Rough figures, taken from calculations and perturbed at random

[approximate HSE06] rhombohedral LAO, oxygen–lanthanum divacancy (V_O–V_La): transition level ε(3−/2−) measured down from the CBM = 0.59 eV
[approximate HSE06] HfZrO4 (space group Pc), La on Hf's site next to interstitial H, an ordered alloy: transition level ε(0/+) measured down from the CBM = 5.21 eV
[approximate HSE06] silicon-I, Fe–Au complex (Fe_i–Au_Si): transition level ε(−/0) measured down from the CBM = -0.26 eV
[approximate HSE06] HfO2 (space group Pca21), C on O's site next to Zr on Hf's site: transition level ε(2−/+) measured down from the CBM = 3.21 eV
[approximate HSE06] w-aluminum nitride, Zn–Li complex (Zn_Al–Li_Al): transition level ε(−/0) measured down from the CBM = 4.49 eV
[approximate HSE06] tetragonal SrTiO3 (space group I4/mcm), Mg on Ti's site next to Sc on Ti's site (remark: sensitive to the host's soft mode; the perfect host can distort, which the reference lacks; Mg_Ti–Sc_Ti(-1) has rearranged away from the named sites; the host may rearrange around Mg_Ti–Sc_Ti(-1)): transition level ε(3−/−) measured down from the CBM = 2.53 eV
[approximate HSE06] CaF2 (space group Fm-3m), La on Ca's site next to La on Ca's site: transition level ε(0/+) measured down from the CBM = 1.51 eV